Calculated results with some random noise added

approximate hybrid DFT (HSE06) run on 2H-aluminum nitride, pair made of a substitutional germanium impurity at the aluminum site and a missing aluminum atom (Ge_Al–v_Al) (remark: v_Al can rearrange into a lower defect) finished: binding energy of the complex for Ge_Al^+1 + v_Al^-2 ⇌ (Ge_Al-v_Al)^-1 (positive if bound) = 1.32 eV